Machine-learning estimates for known or invented materials.

We ran ML-r²SCAN+rVV10 on the cubic ZrRh<sub>3</sub>(110)/cubic Cu<sub>3</sub>Au(110) interface, coincidence cell 2 and found that its contact potential V<sub>c</sub> is -0.1 eV.